amorphous Te0.51Se0.25Ga0.24 | an ML model of a learned potential | density ρ: 5.16 g/cm³
SmV7Co2Ge3 in I4/mmm | ML-r²SCAN (remark: 4f levels left out) | predicted band-gap energy: 0.00 eV
ML GeSe in contact with Sn(100) | ML-r²SCAN+rVV10 | rigid work of separation: 0.52 J m-2
KLi2Cr6Cu2NiO24 in P-1 | ML-r²SCAN+U | electron effective mass m*: 11.7 m_e
amorphous Zr0.52Hf0.26Ba0.18La0.04O1.8 | ML-r²SCAN with HSE06's shift (remark: a learned potential made the glass; this method failed a lab check) | predicted E_g (Tauc): 5.29 eV
amorphous Pt0.77As0.17Ge0.06 | ML-r²SCAN+D3 (remark: a learned potential made the glass) | formation energy E_f: -1.28 eV atom⁻¹
ML ZrSe2 in contact with Td-WTe2 | ML-r²SCAN+rVV10 with HSE06 band edges (remark: this method failed a lab check) | n-type Schottky barrier height: 0.22 eV
AgZnAlO3 in R3m | ML-r²SCAN | electron effective mass m*: 0.39 m_e
Co8Ni12H10Se25 in I4mm | ML-r²SCAN+U+rVV10 | bulk modulus: 65 GPa
BeGeP2 in I-42d | ML-DFT-LDA | shear elastic modulus: 69 GPa
film of Zr(0001) on RuO2(101) | ML-r²SCAN+rVV10 (remark: this method failed a lab check) | W_sep: 5.88 J m-2
Na2Li2Mg3ZnAs4 in Cc | ML-r²SCAN | bulk modulus: 43.3 GPa
ordered Cs0.4Rb0.6Zr2Te2As in P4/mmm | ML-PBEsol with spin–orbit coupling | electron-phonon resistivity at 300 K: 57 μΩ cm
Sn in I41/amd, dilute Y dopant | ML-r²SCAN | solution enthalpy referenced to the pure solute element: -1.18 eV
Cu6MoO8 in Pm-3 | ML-HSE | predicted band-gap energy: 1.67 eV
amorphous Sn54Ga26Al11In9 oxide | ML-r²SCAN+rVV10 (remark: a learned potential made the glass) | ΔE_f: -1.95 eV atom⁻¹